Estimated by a model fitted to DFT

## Pm-3m TbMg(100) on P4/nmm SrHCl(001)
ML-predicted r²SCAN+rVV10 results
remark: this method failed a lab check: work of separation
ideal work of separation: 0.51 J/m2

## P63/mmc Ru(10-10) on Fm-3m Rh(111)
ML-predicted r²SCAN+rVV10 results
ideal work of separation: 5.32 J/m2

## cubic Co2MnSi(111)/hexagonal ScTe(10-13) interface
ML-predicted r²SCAN+rVV10 results
ideal work of separation: 3.18 J/m2

## tetragonal Nb3Si(100)/trigonal SiO2(10-10) interface
ML-predicted r²SCAN+rVV10 results
remark: this method failed a lab check: work of separation
ideal work of separation: 2.97 J/m2

## B2 SmRh(111)/trigonal Sb2Te(0001) interface
ML-predicted r²SCAN+rVV10 results
ideal work of separation: 2.19 J/m2

## rhombohedral MoB2(10-11)/zircon-type ZrSiO4(110) interface
ML-predicted r²SCAN+rVV10 results
remark: this method failed a lab check: work of separation
ideal work of separation: 1.67 J/m2

## D8m W5Si3(110)/body-centered cubic V(110) interface
ML-predicted r²SCAN+rVV10 results
ideal work of separation: 5.25 J/m2

## rhombohedral TlBiS2(0001)/orthorhombic Rb2PtS2(011) interface
ML-predicted r²SCAN+rVV10 results
ideal work of separation: 0.32 J/m2

## tetragonal Ti4O5(001)/cubic VN(100) interface
ML-predicted r²SCAN+rVV10 results
ideal work of separation: 2.8 J/m2

## cubic TlBr(110)/cubic CdTe(110) interface
ML-predicted r²SCAN+rVV10 results
ideal work of separation: 0.27 J/m2

## C2/m Ni3Sn4(20-1) on Fm-3m Ca(100)
ML-predicted r²SCAN+rVV10 results
ideal work of separation: 2.15 J/m2

## Pb(001) on SrMoO4(001) (scheelite structure)
ML-predicted r²SCAN+rVV10 results
remark: this method failed a lab check: a work of adhesion's change between two substrates
ideal work of separation: 0.32 J/m2